ML estimates (not calculations)

formula; space group; system; method; remark; result
amorphous Al0.7Ca0.3O1.35 on AlGaAs2; -; -; ML-r²SCAN with hybrid band edges; "a learned potential made the glass; this method failed a lab check"; electron barrier 1.41 eV
MoSeS; P-6m2; interstitial H; ML-HSE06; further charges may be stable; transition level above valence band (+1/0) 0.96 eV
hexagonal MgTe (10-10) with a trigonal La2O2Se (01-11) overlayer; -; -; ML-r²SCAN+rVV10 with HSE06 band edges; -; valence offset (film less substrate) -0.38 eV
(001) tetragonal Ca5Pd2Co surface; I4/mcm, tetragonal; -; ML-r2SCAN; -; work function 3.06 eV
Cd(0001) on TiSi2(001) (C54 structure); -; -; ML-r²SCAN+rVV10; this method failed a lab check; work of separation 1.42 J/m²
rhombohedral RhAs3S8; R-3m, rhombohedral; -; ML-r²SCAN+rVV10; without LO-TO splitting; top optical phonon 374 cm-1
orthorhombic Sr3Ta2Nb8O28; Pca2_1, orthorhombic; -; ML-r2SCAN; -; mean linear thermal expansion at 300 K 6.3 ppm/K
orthorhombic LaGaO3 (100) with a cubic MgAl2O4 (111) overlayer; -; -; ML-r²SCAN+rVV10 with HSE06 band edges; -; valence offset (film less substrate) 0.05 eV